# Output of a DFT surrogate for materials that may not exist (not simulated directly)

Within ML-r²SCAN+rVV10 with HSE06 band edges, NiAl(110) on Si-ended La2SiO5(010) (X1 oxyorthosilicate structure) is found to have an n-type SBH of 2.05 eV.